{"formula": "Mg4AsIrAu4", "sg": "P-62m, #189", "xc": "ML-r²SCAN", "longitudinal sound speed [km/s]": 3.59}
{"formula": "La6RhIr", "sg": "P-31c, #163", "xc": "ML-r²SCAN", "longitudinal sound speed [km/s]": 2.81}